Properties predicted by machine learning for real and hypothetical materials (not calculations):

ML-DFT (r2SCAN) gives S2NiMg6 in Amm2 a −ε′/ε″ (633 nm) of 0.2.